# Estimates from a network trained on simulations for materials that may not exist

Calculations on PtZnZr4 (space group No. 97) with ML-DFT-r2SCAN yield a σ_abs/V for a small spherical nanoparticle in water at λ = 700–1350 nm of 3.9 μm²/μm³.
Calculations on Y3Mg3InPd2 (space group P-62m) with ML-DFT-r2SCAN yield a σ_abs/V for a small spherical nanoparticle in water at λ = 700–1350 nm of 5.4 μm²/μm³.
Calculations on YIrCuGe2 (space group I-4m2) with ML-DFT-r2SCAN yield a σ_abs/V for a small spherical nanoparticle in water at λ = 700–1350 nm of 6.8 μm²/μm³.
With ML-DFT-r2SCAN, we obtain for Ga2Rh2Tb (space group No. 129) a σ_abs/V for a small spherical nanoparticle in water at λ = 700–1350 nm of 5.3 μm²/μm³.
With ML-DFT-r2SCAN, we obtain for Dy4NbGa12 (space group Im-3m) a σ_abs/V for a small spherical nanoparticle in water at λ = 700–1350 nm of 4.1 μm²/μm³.
With ML-DFT-r2SCAN, we obtain for Cr2Si2Sm (space group No. 139) a σ_abs/V for a small spherical nanoparticle in water at λ = 700–1350 nm of 4.7 μm²/μm³.
Calculations on Co4NiZn (space group No. 140) with ML-DFT-r2SCAN yield a σ_abs/V for a small spherical nanoparticle in water at λ = 700–1350 nm of 3.8 μm²/μm³.
With ML-DFT-r2SCAN, we obtain for GaMnRhTi (space group No. 216) a σ_abs/V for a small spherical nanoparticle in water at λ = 700–1350 nm of 4.9 μm²/μm³.
Calculations on U2TiSi2 (space group P4/mbm) with ML-DFT-r2SCAN yield a σ_abs/V for a small spherical nanoparticle in water at λ = 700–1350 nm of 4.6 μm²/μm³.
Calculations on ordered Hf0.5Zr0.5Ti2Co2 (space group No. 5) with ML-DFT-r2SCAN yield a σ_abs/V for a small spherical nanoparticle in water at λ = 700–1350 nm of 4.0 μm²/μm³.
With ML-DFT-r2SCAN, we obtain for PtS4Se3Y8 (space group No. 166) a σ_abs/V for a small spherical nanoparticle in water at λ = 700–1350 nm of 10 μm²/μm³.
With ML-DFT-r2SCAN, we obtain for Au12Ca2GePd2 (space group No. 156) a σ_abs/V for a small spherical nanoparticle in water at λ = 700–1350 nm of 5.0 μm²/μm³.
With ML-DFT-r2SCAN, we obtain for BaRhIn3Sn (space group Pmma) a σ_abs/V for a small spherical nanoparticle in water at λ = 700–1350 nm of 3.8 μm²/μm³.
Calculations on Zr3ZnC (space group R-3m) with ML-DFT-r2SCAN yield a σ_abs/V for a small spherical nanoparticle in water at λ = 700–1350 nm of 5.5 μm²/μm³.
With ML-DFT-r2SCAN, we obtain for Ti4V12Ni3Ge4W (space group Cmc21) a σ_abs/V for a small spherical nanoparticle in water at λ = 700–1350 nm of 3.7 μm²/μm³.
Calculations on CoIr4Y (space group No. 123) with ML-DFT-r2SCAN yield a σ_abs/V for a small spherical nanoparticle in water at λ = 700–1350 nm of 2.9 μm²/μm³.
With ML-DFT-r2SCAN, we obtain for Nb14MoPt (space group Cmmm) a σ_abs/V for a small spherical nanoparticle in water at λ = 700–1350 nm of 3.2 μm²/μm³.
With ML-DFT-r2SCAN, we obtain for Ag9Mg2Sn (space group No. 123) a σ_abs/V for a small spherical nanoparticle in water at λ = 700–1350 nm of 1.5 μm²/μm³.
With ML-DFT-r2SCAN, we obtain for Ga3Pt4Sc2 (space group No. 64) a σ_abs/V for a small spherical nanoparticle in water at λ = 700–1350 nm of 5.3 μm²/μm³.
Calculations on Ca3Mg3Sr (space group No. 65) with ML-DFT-r2SCAN yield a σ_abs/V for a small spherical nanoparticle in water at λ = 700–1350 nm of 5.6 μm²/μm³.
Calculations on La2Sc3In4Ga3As12 (space group P4/mmm) with ML-DFT-r2SCAN yield a σ_abs/V for a small spherical nanoparticle in water at λ = 700–1350 nm of 3.8 μm²/μm³.
Calculations on ThNiGe (space group P63/mmc) with ML-DFT-r2SCAN yield a σ_abs/V for a small spherical nanoparticle in water at λ = 700–1350 nm of 6.2 μm²/μm³.
Calculations on Co2Pd15Rh2Si5 (space group No. 204) with ML-DFT-r2SCAN yield a σ_abs/V for a small spherical nanoparticle in water at λ = 700–1350 nm of 4.5 μm²/μm³.
Calculations on BeC8Lu8Re3 (space group No. 166) with ML-DFT-r2SCAN yield a σ_abs/V for a small spherical nanoparticle in water at λ = 700–1350 nm of 5.8 μm²/μm³.